Estimates, from a fitted model

For each compound: ML-estimated IP [eV]; ML-estimated volume per atom [Å³]; ML-estimated bulk modulus [gigapascals]; ML-estimated band gap [electron volts]; ML-estimated temperature of fusion [kelvins]
Ar0.75Nd0.25 is 7.05, 40.5, 9, 3.9, 410
ZrSnTe4 (Cmc2_1) is 5.35, 31.0, 26, 0.43, 1200
Rb2LiMoF6 is 4.84, 14.85, 47, 4.7, 1100
Se4S9 is 6.12, 26.0, 11, 2.3, 400
AlSe (aluminum monoselenide) is 5.89, 24.3, 30, 2.3, 1400
Sr3Mg3Al6W7N20 is 4.15, 11.28, 200, 1.7, 1900
chalcopyrite MgSnP2 is 5.73, 24.7, 63, 1.9, 1200
GeNiS3 is 6.40, 18.95, 35, 1.5, 1200
Yb0.02Al0.98Te is 5.15, 28.8, 30, 1.8, 1200
H4C14S2Cl5 is 6.13, 14.69, 11, 2.5, 540
Cu1.89Na0.11GeS3 is 5.54, 18.86, 74, 1.7, 1100
Lu2Te3 is 5.22, 32.6, 39, 1.2, 1800
CaGa2Cl8 is 8.94, 28.3, 14, 5.8, 490
Rb2AuBr5 is 6.82, 34.5, 13, 1.7, 650
Li4PCl is 4.46, 16.22, 31, 2.7, 1200
CaSnP2 (I-42d) is 5.12, 26.0, 48, 1.6, 1200
F (fluorine) is 11.58, 15.15, 4.0, 6.1, 78
Li7Fe3Br13 is 5.62, 23.5, 21, 3.2, 720
BaCuSe0.8S0.2F (P4/nmm) is 4.25, 20.3, 60, 2.9, 1400
Si2Ag2O5 is 6.76, 13.46, 68, 3.6, 1100
NdGa2S4 is 6.66, 22.0, 62, 2.6, 1400
NiAsS3 (C2/m) is 6.16, 18.82, 34, 1.3, 940
K2ZnMoCl8 is 6.50, 26.4, 17, 2.1, 680
Cs7Li2In2SbP4 is 2.30, 35.4, 19, 1.2, 910